# Surrogate-model predictions for known or invented materials (not simulated directly)

We ran ML-r²SCAN on KBeB3O6 in Pna21 (remark: without LO-TO splitting) and found that its maximum zone-center phonon frequency (no LO-TO splitting) is 1546 cm⁻¹.
When Hg3(AsO4)Br in P213 is calculated with ML-r²SCAN (remark: without LO-TO splitting), the maximum zone-center phonon frequency (no LO-TO splitting) is 801 cm⁻¹.